Estimates for ideal, clean interfaces

According to ML-predicted r2SCAN+rVV10, ZnSe₂(100) (Pa3̄) covered by PaAs₂(001) (P4/nmm) (remark: this method failed a lab check: work of separation) has an ideal work of separation of 0.78 J/m².
At the ML-predicted r2SCAN+rVV10 level, LaCuOS(101) (P4/nmm) covered by NbIr₃(100) (Pm3̄m) (remark: this method failed a lab check: work of separation) shows an ideal work of separation of 2.39 J/m².
At the ML-predicted r2SCAN+rVV10 level, Cs₂PtCl₆(111) (Fm3̄m) covered by CoAl(111) (Pm3̄m) (remark: this method failed a lab check: work of separation) shows an ideal work of separation of 1.08 J/m².
At the ML-predicted r2SCAN+rVV10 level, P63/mmc PtSb(10-11) on R3c Ag3AsS3(11-20) (remark: this method failed a lab check: work of separation) shows an ideal work of separation of 1.16 J/m².